# Properties predicted by machine learning (not simulated directly)

With ML-DFT (r2SCAN), we obtain for the magnesium gallium fluoride MgGaF5 (#19) an εs of 5.71.